Formula & Symmetry & System & Theory & Result \\
\hline
Hg0.6875Cd0.0625Mg0.25S0.6875Te0.3125/Hg0.0625Cd0.9375S0.125Se0.5625Te0.3125 on GaSb(001) & - & - & ML-HSE06 + spin-orbit coupling & estimated energy gap of Hg₀.₀₆₂₅Cd₀.₉₃₇₅S₀.₁₂₅Se₀.₅₆₂₅Te₀.₃₁₂₅ 1.02 eV \\
Y3Pt2Au & P4/mmm & - & ML-r2SCAN & electronic density of states at the Fermi level N(EF) 0.561 per eV per atom \\
LiAg(NO₂)₂ & Fdd2 & - & ML-r2SCAN & C13 22 GPa \\
Zr₅Na₅Au₆ & Amm2 & - & ML-r2SCAN & interband part of Im ε(ω) at a photon energy of 1 eV 33.6 \\
KNb(PO₄)₂ & C2/m & - & ML-r2SCAN + spin-orbit coupling & energy separation of the spin-split conduction bands 0.0 meV \\
Zn2SeS & R3m & - & ML-r2SCAN+rVV10 & atomisation energy per atom 3.14 eV/atom \\
SrAuAl3 & I4mm & - & ML-r2SCAN & C12 27 GPa \\
Y₄AlTe₃ & P2/c & - & ML-r2SCANh & net spin moment 0.000 Bohr magnetons per atom \\
BaAgP(101̄2) surface & P6₃/mmc & - & ML-r2SCAN+rVV10 & directionally averaged tensile surface stress 0.14 N/m \\
Co₄PdSe₈ & P6₃/m & - & ML-r2SCAN & ε2 at 633 nm 16.8 \\
Ir₃AgB₂ & C2/m & - & ML-r2SCAN & ε2 at 633 nm 16.8 \\
RbVO₃ & C2/c & - & ML-r2SCAN & mean longitudinal optical phonon energy 39.2 meV \\
KRb₃Al₄Cu₄ & R3̄ & - & ML-r2SCAN & Poisson's ratio σ 0.283 \\
SrCa₂HfTi₂S₉ & Pnma & 300 K & ML-r2SCAN & median lifetime of heat-carrying phonons 3.55 ps \\
Cr₂Ru₂O₁₁ & R32 & - & ML-r2SCAN+U and HSE06 & max. thickness-shear k² 1.8 % \\
Cs₄Be₃O₅ & C2/c & - & ML-r2SCAN & C44 10.8 GPa \\
Pd₃Si₂ & I222 & - & ML-r2SCAN & electrical resistivity times electron MFP 26.0 ×10⁻¹⁶ Ω m² \\
Si0.53125Ge0.46875/Ge on In0.75Ga0.25P(110) & - & - & ML-HSE06 + spin-orbit coupling & estimated energy gap of Ge 0.425 eV \\
SrMnVCrO₈ & P2/c & - & ML-r2SCAN+U shifted to the HSE06 gap & V-number 9.6 \\
Zr₄C₂AsSe & P6̄m2 & - & ML-r2SCAN & DOS at EF with SOC 0.355 per eV per atom \\
Sr₂GaSbS₅ & Pnma & - & ML-HSE06 & clamped-ion polarisability 32.9 Å³ per formula unit \\
Ba₃PN & P6₃/mmc & - & ML-r2SCAN+rVV10 and r2SCAN & ωLO,max 422 cm⁻¹ \\
CaIn₂Te₄ & P4̄2m & - & ML-r2SCAN+rVV10 & zero-point energy correction 20.0 meV/atom \\
Zn₃In₂N₄ & F4̄3m & - & ML-r2SCAN & estimated band gap volume deformation potential -2.27 eV \\